A fitted model's guesses for materials that may not exist:

Calculations on Y-site Sr (Sr_Y) in pyrochlore Y₂Pt₂O₇ with an ML model of the study of a defect (r2SCAN, against HSE06's band edges, with one trapped carrier's self-interaction removed) (remark: further charges may be stable) yield a defect formation energy (DFE) with EF at the center of the band gap, under defect-favoring growth conditions of 0.43 eV.

Calculations on Mg on Tb's site in Tb3CuSiSe7 [P63] (in the growth that favours it most) with ML-r2SCAN with HSE06 band edges (remark: further charges may be stable) yield a defect formation energy E^f for a mid-gap Fermi level of 0.48 eV.

Calculations on O-site Cl (Cl_O) in Ca₂SiO₄ [I4/mmm] (in the growth environment that most promotes this defect) with ML-r2SCAN with HSE06 band edges (remark: further charges may be stable) yield a defect formation energy E^f for a mid-gap Fermi level of 2.54 eV.

With ML-r2SCAN with HSE06 band edges, we obtain for Bi-site Ti (Ti_Bi) in Bi(BF₄)₃ [P6₃/m] (in the growth environment that most promotes this defect) (remark: further charges may be stable) a defect formation energy E^f for a mid-gap Fermi level of 1.05 eV.

With ML-r2SCAN with HSE06 band edges, we obtain for an O vacancy (V_O) in CaMgSn₉GeO₁₆ [P2/m] (in the growth environment that most promotes this defect) (remark: further charges may be stable) a defect formation energy E^f for a mid-gap Fermi level of 1.13 eV.

Calculations on Mg on Al's site in GaAl7N8 [Cm] with an ML model of the study of a defect (r2SCAN, against HSE06's band edges) (remark: further charges may be stable) yield a defect formation energy (DFE) with EF at the center of the band gap, under defect-favoring growth conditions of 0.48 eV.

Calculations on a Se vacancy (V_Se) in Sr₃Co₃Se₄S₂ [Pna2₁] (in the growth environment that most promotes this defect) with ML-r2SCAN with HSE06 band edges (remark: further charges may be stable) yield a defect formation energy E^f for a mid-gap Fermi level of 2.08 eV.

Calculations on Al vacancy in AgMg2AlSe4 [I-42m] (in the growth that favours it most) with ML-r2SCAN+rVV10 with HSE06 band edges (remark: further charges may be stable) yield a defect formation energy E^f for a mid-gap Fermi level of 2.56 eV.

With ML-r2SCAN with HSE06 band edges, we obtain for Se on S's site in SrCaZn2Cd2S6 [P-1] (in the growth that favours it most) (remark: further charges may be stable) a defect formation energy E^f for a mid-gap Fermi level of 0.18 eV.

Calculations on S-site Br (Br_S) in Na₂Sc₃SbH₂S₆ [P1̄] (in the growth environment that most promotes this defect) with ML-r2SCAN with HSE06 band edges (remark: further charges may be stable) yield a defect formation energy E^f for a mid-gap Fermi level of 0.83 eV.

With ML-r2SCAN with HSE06 band edges, we obtain for Sr-site Tb (Tb_Sr) in double perovskite Sr₂ZnMoO₆ [I4/m] (in the growth environment that most promotes this defect) (remark: further charges may be stable) a defect formation energy E^f for a mid-gap Fermi level of -0.23 eV.

With an ML model of the study of a defect (r2SCAN+rVV10, against HSE06's band edges), we obtain for N-site C (C_N) in H₁₂Br₂N₄O [P1] (remark: further charges may be stable) a defect formation energy (DFE) with EF at the center of the band gap, under defect-favoring growth conditions of 2.14 eV.

Calculations on Ca-site Ho (Ho_Ca) in Ca₃Al₂As₄ [C2/c] (in the growth environment that most promotes this defect) with ML-r2SCAN with HSE06 band edges (remark: further charges may be stable) yield a defect formation energy E^f for a mid-gap Fermi level of 0.74 eV.

With ML-r2SCAN with HSE06 band edges, we obtain for In-site Sn (Sn_In) in CaInF₅ [C2/c] (in the growth environment that most promotes this defect) (remark: further charges may be stable) a defect formation energy E^f for a mid-gap Fermi level of -0.93 eV.

With ML-r2SCAN with HSE06 band edges, we obtain for H in an interstitial position (Hᵢ) in Ca₂PtSnO₆ [P2₁/c] (in the growth environment that most promotes this defect) (remark: further charges may be stable) a defect formation energy E^f for a mid-gap Fermi level of 1.07 eV.